## tetragonal rhodium tin carbide Rh$_3$SnC (space group P4/mbm)
ML-r2SCAN results
states at Fermi level with spin-orbit coupling: 0.477 per eV per atom